1. V32Tc21W3 (space group R3m): ML-r2SCAN transverse sound speed 3.37 km/s
2. Dy2Ta2Ga6Co3Mo3 (space group P3): ML-r2SCAN transverse sound speed 2.84 km/s
3. SnSO₃F (space group P2₁): ML-r2SCAN transverse sound speed 2.00 km/s
4. K3Y9Mn2Sb3As (space group Cmmm): ML-r²SCAN+rVV10 transverse sound speed 2.34 km/s
5. intermetallic SrIr₄Ta₅Sn (space group Pmmm): ML-r2SCAN transverse sound speed 2.12 km/s
6. TbPdGa6 (space group P4/mmm): ML-r2SCAN transverse sound speed 1.74 km/s
7. Zr4SnSi3 (space group Pm): ML-r2SCAN transverse sound speed 3.60 km/s
8. Sn5Au4Ga (space group P-1): ML-r2SCAN transverse sound speed 1.27 km/s
9. Ba₄LaTm₃Bi₄P₂ (space group I4/mmm): ML-r²SCAN+rVV10 transverse sound speed 1.83 km/s
10. ZrZn₂GaCu₇Au (space group P3̄1m): ML-r2SCAN transverse sound speed 2.10 km/s
11. intermetallic BaSr₆Au₂ (space group C2/m): ML-r2SCAN transverse sound speed 1.35 km/s
12. intermetallic Y₃AgGa (space group Cmcm): ML-r2SCAN transverse sound speed 2.35 km/s
13. niobium fluoride (Nb₇F₁₆) (space group R3̄): ML-r²SCAN+U transverse sound speed 2.39 km/s
14. Zr7Nb8Sb7P (space group I4/mmm): ML-r2SCAN transverse sound speed 2.77 km/s
15. Hf2RhSn3 (space group Pmm2): ML-r2SCAN transverse sound speed 1.78 km/s
16. Ge₄H₆MgS₆ (space group P1̄): ML-r²SCAN+rVV10 transverse sound speed 1.87 km/s
17. BaCr2P2 (space group Pmmm): ML-r2SCAN transverse sound speed 2.70 km/s
18. lithium magnesium molybdenum oxide (Li₃Mg₂MoO₆) (space group C2/m): ML-r²SCAN+U transverse sound speed 4.40 km/s
19. ordered AsSe₀.₅S₁.₅ (space group C2): ML-r²SCAN+rVV10 transverse sound speed 1.61 km/s
20. intermetallic ZrNi₂Pd (space group P4/mmm): ML-r2SCAN transverse sound speed 2.93 km/s
21. intermetallic YMg₂Ir (space group Cmcm): ML-r2SCAN transverse sound speed 2.19 km/s
22. Sr₄AlCoSn₂O₁₂ (space group P1̄): ML-r²SCAN+U transverse sound speed 3.68 km/s
23. intermetallic LaMgFe₄ (space group F4̄3m): ML-r2SCAN transverse sound speed 2.22 km/s
24. Sr3Si2O7 (space group P21/c): ML-r2SCAN transverse sound speed 3.25 km/s